Estimated by a model fitted to DFT

crystal, space group, case, theory, remark, result
Al2O3, R-3c, "Sn migration by the interstitial mechanism, corundum, charge +2", estimated r2SCAN, -, migration barrier 2.49 eV
baddeleyite-type hafnium dioxide, -, defect pair of a B-on-Hf substitution and a Si-on-O substitution, ML-HSE06, -, E_bind for Fermi level at the conduction band minimum (energy released on pairing) 0.97 eV
α-quartz SiO2, P3221, Ba on Si's site next to C on Si's site, ML-predicted HSE06, shallow levels aren't counted, double acceptor level (1-/2-) above E_v 3.61 eV
zinc blende ZnS, -, "diffusion of Zn-site Ge via Zn vacancies, q=-2", ML-predicted HSE06, -, migration barrier 1.78 eV
HfZrO4, Pc, "F on O's site next to K on Hf's site, an ordered alloy", ML-predicted HSE06, -, E_bind for Fermi level at the conduction band minimum (energy released on pairing) 0.67 eV
4H-SiC, P63mc, Al on C's site next to Mg on Si's site, estimated HSE06, -, E_bind for neutral pair from neutral constituents (energy released on pairing) 2.3 eV
zirconium orthosilicate (ZrSiO₄), "I4₁/amd, #141", defect pair of an Al-on-Zr substitution and a Ge-on-Zr substitution, ML-predicted HSE06, shallow levels aren't counted, donor level (1+/0) above E_v 0.43 eV
hafnium orthosilicate (HfSiO₄), "I4₁/amd, #141", defect pair of a Cu-on-Si substitution and a K-on-Si substitution, ML-HSE06, shallow levels aren't counted, transition level (5-/6-) above E_v 4.58 eV
bixbyite indium sesquioxide, -, defect pair of a Mo-on-In substitution and a Na-on-In substitution, estimated HSE06, -, E_bind for (Mo_In-Na_In)•• formed from Mo_In••• + Na_In′ (energy released on pairing) 1.72 eV
wurtzite ZnO, P63mc, Ta on Zn's site next to Zr on Zn's site, ML-HSE06, shallow levels aren't counted, transition level (4+/3+) above E_v 1.29 eV
C-type yttrium(III) oxide, -, defect pair of an As-on-Y substitution and a Ga-on-Y substitution, ML-predicted HSE06, shallow levels aren't counted, transition level (0/2-) below E_c 1.48 eV
magnesia (MgO), "Fm3̄m, #225", defect pair of a Be-on-Mg substitution and Cr at an interstitial site, estimated HSE06, shallow levels aren't counted, triple donor level (3+/2+) above E_v 1.77 eV
MoS2, P63/mmc, "Ru migration by the interstitial mechanism, bulk 2H, charge +1", estimated r2SCAN, -, migration barrier 1.17 eV
C, Fd-3m, Al on C's site next to Cl on C's site, ML-estimated HSE06, -, E_bind for Fermi level at the conduction band minimum (energy released on pairing) 1 eV
wurtzite gallium(III) nitride, "P6₃mc, #186", defect pair of a C-on-N substitution and a N-on-Ga antisite, estimated HSE06, -, E_bind for (C_N-N_Ga)• formed from C_N′ + N_Ga•• (energy released on pairing) 2.91 eV
beta-trisilicon tetranitride, -, defect pair of a Ca-on-Si substitution and a Nb-on-Si substitution, ML-HSE06, -, E_bind for (Ca_Si-Nb_Si)′′ formed from Ca_Si′′ + Nb_Si× (energy released on pairing) 0.36 eV
wurtzite aluminium nitride, -, defect pair of a Re-on-Al substitution and Fe at an interstitial site, ML-HSE06, -, E_bind for (Re_Al-Feᵢ)••• formed from Re_Al•• + Feᵢ• (energy released on pairing) -1.03 eV
diamond cubic elemental silicon, -, defect pair of a substitutional Mg dopant and F at an interstitial site, ML-HSE06, -, E_bind for (Mg_Si-Fᵢ)× formed from Mg_Si′ + Fᵢ• (energy released on pairing) 1.67 eV
hexagonal lanthanum(III) oxide, "P3̄m1, #164", defect pair of a La-on-O antisite and a Ti-on-La substitution, estimated HSE06, shallow levels aren't counted, transition level (7+/6+) above E_v 0.21 eV
c-boron nitride, -, defect pair of a Cu-on-B substitution and a Si-on-B substitution, ML-estimated HSE06, -, E_bind for (Cu_B-Si_B)• formed from Cu_B× + Si_B• (energy released on pairing) 0.33 eV
zinc blende ZnSe, -, "Niᵢ diffusion, q=+2", estimated HSE06, -, migration barrier 0.55 eV
diamond-cubic germanium, -, "diffusion of Ge-site Nb via Ge vacancies, q=+1", surrogate r2SCAN, -, migration barrier 1.57 eV
zinc blende Si₀.₅Ge₀.₅, -, "defect pair of a P-on-Si substitution and a S-on-Ge substitution, chemically ordered alloy", ML-estimated HSE06, shallow levels aren't counted, donor level (1+/0) above E_v 0.99 eV
Si2N2O, Cmc21, F on O's site next to O on N's site, ML-predicted HSE06, -, E_bind for (F_O-O_N)′′ formed from F_O′ + O_N′ (energy released on pairing) 0.28 eV
zinc telluride (ZnTe), "F4̄3m, #216", defect pair of an As-on-Zn substitution and an In-on-Zn substitution, ML-predicted HSE06, -, E_bind for neutral pair from neutral constituents (energy released on pairing) 1.59 eV
monoclinic gallia, -, defect pair of a Cd-on-Ga substitution and a P-on-O substitution, estimated HSE06, -, E_bind for (Cd_Ga-P_O)•••• formed from Cd_Ga′ + P_O••••• (energy released on pairing) 2.63 eV
tetragonal strontium titanium oxide, -, "Cdᵢ diffusion, q=+3", estimated r2SCAN, -, migration barrier 1.61 eV
cubic BAs, F-43m, Ca on B's site next to Ga on B's site, ML-HSE06, shallow levels aren't counted, donor level (1+/0) above E_v 0.34 eV
monoclinic zirconium oxide, -, defect pair of an Ag-on-Zr substitution and Cr at an interstitial site, ML-predicted HSE06, -, E_bind for (Ag_Zr-Crᵢ)′′′ formed from Ag_Zr′′′ + Crᵢ× (energy released on pairing) 0.69 eV
cassiterite (stannic oxide), -, defect pair of a Zn-on-Sn substitution and F at an interstitial site, ML-estimated HSE06, shallow levels aren't counted, donor level (1+/0) above E_v 0.42 eV
cubic indium(III) phosphide, "F4̄3m, #216", defect pair of a C-on-P substitution and a Cl-on-P substitution, ML-predicted HSE06, -, E_bind for (C_P-Cl_P)• formed from C_P′ + Cl_P•• (energy released on pairing) 0.6 eV
fluorite-type cobalt disilicide, -, diffusion of Si-site Pd via Si vacancies, ML-predicted r2SCAN, -, migration barrier 1.78 eV